These calculated values have been blurred a little, so none is exact

Hf0.5Zr0.5O2 in hafnia's polar orthorhombic form, with Hf and Zr in alternate (001) planes, Si substituting for Hf paired with an O vacancy by approximate HSE06 => location of ε(+2/0) above the valence band edge 4.04 eV
baddeleyite-type HfO2, La on Hf's site next to Sc on Hf's site by approximate HSE06 (remark: the host may rearrange around La_Hf–Sc_Hf(0)) => 0/-2 charge-state transition energy above the VBM 1.3 eV
α-Al2O3 [R-3c], F on O's site next to N on O's site by approximate HSE06 => ε(+1/0) referenced to the valence band edge 2.08 eV